# Output of a DFT surrogate for materials that may not exist (not simulated directly)

When triclinic As3 O12 Ra5 Ru1 (P1) is calculated with ML-HSE06, the predicted Eg is 2.5 eV. When the tetragonal Co2 Ge2 La1 (103) surface (I4/mmm) is calculated with ML-RPBE, the adsorption energy of atomic nitrogen at the GGA-RPBE level is 0.1 eV. When trigonal Br6 Ca1 La1 Rb1 (P-31c) is calculated with ML-r²SCAN+rVV10 (remark: without LO-TO splitting), the highest Γ-point phonon frequency is 216 cm⁻¹. We ran ML-PBEsol on the hexagonal Al3 Pd1 Ti2 (11-20) surface (P6_3/mmc) and found that its WF is 4.3 eV. When orthorhombic Ag2 Ni1 Sb1 V3 Zr2 (Amm2) is calculated with ML-r2SCAN, the E_form is -0.2 eV per atom. When a neutral O vacancy in Sr2B6O11 (P21/c) (O-rich) is calculated with ML-r2SCAN, the E_f is 6.0 eV. When rhombohedral Be1 C3 N7 Sc1 Zn2 (R3) is calculated with ML-r2SCAN, the E_form is -0.5 eV per atom. We ran ML-HSE06 with spin–orbit coupling on In0.125Ga0.875Sb/In0.3125Al0.6875As0.75Sb0.25 on In0.125Al0.875Sb(001) (remark: this method failed a lab check) and found that its valence band step from In0.3125Al0.6875As0.75Sb0.25 to In0.125Ga0.875Sb is 0.5 eV. We ran ML-r2SCAN on the hexagonal Ca6 In1 N5 (0001) surface (P6_3/mcm) (from the bulk band edges) and found that its VBM depth below vacuum is 2.6 eV. When amorphous Ta2O5-Sc2O3-Bi2O3 (34 mol% Sc2O3 and 16 mol% Bi2O3, balance Ta2O5) is calculated with ML-r²SCAN+rVV10 (remark: a learned potential made the glass), the tensile modulus is 98 GPa. We ran ML-r2SCAN on cubic In7 Mg7 Re2 Ti4 (Fm-3m) and found that its B0 is 77 GPa. When rhombohedral Co1 La3 Se6 (R-3) is calculated with ML-HSE06, the predicted Eg is 1.5 eV. When Bi9Co51W40 glass is calculated with ML-r2SCAN (remark: a learned potential made the glass), the volumetric mass density is 14.0 g/cc. We ran ML-r2SCAN on tetragonal Cs1 Li2 Nb1 O4 (I-42m) and found that its hole effective mass is 4 m_0. When the tetragonal Ga7 Ge8 Lu1 Nb1 Sm7 (100) surface (I-4m2) is calculated with ML-r2SCAN, the energy of adsorption of OH (r²SCAN meta-GGA) is -1.9 eV. When Ca2MgO3 (P63/mmc) is calculated with ML-r2SCAN, the E_form is -3.0 eV per atom. We ran ML-r2SCAN on the rhombohedral Ga2 N3 Ta5 (01-12) surface (R-3m) and found that its adsorption energy E_ads of F at the r2SCAN level is -1.9 eV. When the In0.3125Ga0.6875As/In0.125Al0.875As heterojunction on a (110) GaAs substrate is calculated with ML-HSE06 with spin–orbit coupling (remark: this method failed a lab check), the conduction band step from In0.3125Ga0.6875As to In0.125Al0.875As is 0.3 eV. We ran ML-r2SCAN on Ta3Ti on amorphous ZrO2 with 2 O/nm² between them (remark: a learned potential made the glass; this method failed a lab check) and found that its effective metal work function is 3.8 eV. We ran ML-r²SCAN+rVV10 on Mo5Ge3(110) deposited on magnesium selenide (100) (remark: this method failed a lab check) and found that its separation work is 1.2 J/m². When gallium nitride with an amorphous Ga0.8Ta0.2O1.7 overlayer is calculated with ML-r²SCAN with hybrid band edges (remark: a learned potential made the glass; this method failed a lab check), the CBO (Ga0.8Ta0.2O1.7 relative to GaN) is 1.0 eV. When the (100) surface of Sr3Mg3Ag5 (Immm) is calculated with ML-r2SCAN, the WF is 3.1 eV. When triclinic Ba9 Hf6 O30 Pb3 Sb2 (P1) is calculated with ML-r2SCAN, the electron band mass is 0.9 m_0. When amorphous Si51Ca29Nb20 oxide is calculated with ML-r²SCAN+rVV10 (remark: a learned potential made the glass), the tensile modulus is 67 GPa. We ran ML-r²SCAN+rVV10 on the 1T-TaSe2–lead iodide monolayer interface and found that its unrelaxed separation energy per unit area is 0.2 J/m². We ran ML-r2SCAN on gallium nitride (000-1) covered by ZrPt3 and found that its interfacial energy is 1.4 J/m². When a missing F atom (VF) in cubic F8 Ra1 Sr3 (Pm-3m) is calculated with ML-DD-RSH-CAM (remark: further charges may be stable), the E(+/0) - E_VBM is 8.6 eV. When Cr3Nb2WO12 (I41md) is calculated with ML-r²SCAN+U, the hole effective mass is 3.1 m_0. We ran ML-r2SCAN on an amorphous SiO2/HfO2 stack with an oxide layer whose cations are 50% magnesium and 50% terbium (remark: a learned potential made the glass; this method failed a lab check; the HfO2 is largely crystalline) and found that its ΔVth is -0.38 V. When Ca4In2Ge2RuRhAu (P4mm) is calculated with ML-r2SCAN, the modulus of rigidity is 33 GPa. When B9Hf40Ni41Ti10 glass is calculated with ML-r2SCAN (remark: a learned potential made the glass), the formation energy per atom is -0.3 eV per atom. We ran ML-r2SCAN on the cubic Ba12 Ir4 K1 (211) surface (Im-3) and found that its WF is 2.2 eV.